Output of a DFT surrogate for possibly hypothetical materials (not calculations):

[ML-r2SCAN+rVV10] Pt(001)/Zr-terminated 211 MAX-type Zr2SnC(0001) (remark: this method failed a lab check): ideal work of separation = 6.1 J/m²
[ML-r2SCAN+rVV10] Cd(0001)/calcium hexaboride-type LaB6(111) (remark: this method failed a lab check): ideal work of separation = 0.9 J/m²
[ML-r2SCAN+rVV10] Mg(0001)/SrO-terminated cubic perovskite-type SrTiO3(001) (remark: this method failed a lab check): ideal work of separation = 0.7 J/m²
[ML-r2SCAN+rVV10] Cd(0001)/anti-anatase-type Mo2N(001) (remark: this method failed a lab check): ideal work of separation = 1.9 J/m²
[ML-r2SCAN+rVV10] Ta(110)/FeSi-type RhSi(001) (remark: this method failed a lab check): ideal work of separation = 4.3 J/m²
[ML-r2SCAN+rVV10] Nb(110)/fluorite-type ThO2(110) (remark: this method failed a lab check): ideal work of separation = 1.5 J/m²
[ML-r2SCAN+rVV10] Ir(111)/wurtzite-type ZnO(10−10) (remark: this method failed a lab check): ideal work of separation = 1.7 J/m²
[ML-r2SCAN+rVV10] Ag(111) on K-ended KMgF3(001) (cubic perovskite structure) (remark: this method failed a lab check): ideal work of separation = 0.3 J/m²
[ML-r2SCAN+rVV10] Ag(001) on LiTaO3(11−20) (lithium niobate structure) (remark: this method failed a lab check): ideal work of separation = 0.7 J/m²
[ML-r2SCAN+rVV10] CuZn(110)/molybdenum disilicide-type WSi2(001) (remark: this method failed a lab check): ideal work of separation = 2.9 J/m²
[ML-r2SCAN+rVV10] Cu(111)/trigonal boria-type B2O3(01−11) (remark: this method failed a lab check): ideal work of separation = 0.4 J/m²
[ML-r2SCAN+rVV10] TiN(001)/Sn-terminated orthorhombic perovskite-type CaSnO3(010) (remark: this method failed a lab check): ideal work of separation = 2.5 J/m²
[ML-r2SCAN+rVV10] Na(110)/FeB-type HfSi(111) (remark: this method failed a lab check): ideal work of separation = 1.1 J/m²
[ML-r2SCAN+rVV10] Fe(110)/olivine-type BeAl2O4(101) (remark: this method failed a lab check): ideal work of separation = 1.7 J/m²
[ML-r2SCAN+rVV10] Os(0001)/β-YF3-type YF3(111) (remark: this method failed a lab check): ideal work of separation = 0.7 J/m²
[ML-r2SCAN+rVV10] W(110)/zircon-type YVO4(110) (remark: this method failed a lab check): ideal work of separation = 1.7 J/m²
[ML-r2SCAN+rVV10] Sn(100)/Co2Si-type Ni2Si(101) (remark: this method failed a lab check): ideal work of separation = 2.2 J/m²
[ML-r2SCAN+rVV10] Au(001)/A-type sesquioxide-type La2O3(0001) (remark: this method failed a lab check): ideal work of separation = 0.8 J/m²
[ML-r2SCAN+rVV10] Pt(111) on LiTaO3(11−20) (lithium niobate structure) (remark: this method failed a lab check): ideal work of separation = 1.3 J/m²
[ML-r2SCAN+rVV10] In(101)/Co2Si-type Ni2Si(210) (remark: this method failed a lab check): ideal work of separation = 2.1 J/m²
[ML-r2SCAN+rVV10] La(001) on ReB2(10−10) (rhenium diboride structure) (remark: this method failed a lab check): ideal work of separation = 3.7 J/m²
[ML-r2SCAN+rVV10] Sb(0001)/delafossite-type PdCoO2(01−12) (remark: this method failed a lab check): ideal work of separation = 0.8 J/m²
[ML-r2SCAN+rVV10] Fe(110)/B-terminated rhombohedral MoB2-type MoB2(0001) (remark: this method failed a lab check): ideal work of separation = 4.7 J/m²
[ML-r2SCAN+rVV10] Pt3Sn(111)/orthorhombic perovskite-type YAlO3(001) (remark: this method failed a lab check): ideal work of separation = 1.3 J/m²